According to ML-r²SCAN, cubic TiOTe in P2_13 has an electron effective mass of 1.84 m_e. According to ML-r²SCAN, triclinic Li2Al2W3TeO16 in P1 has an electron effective mass of 2.38 m_e.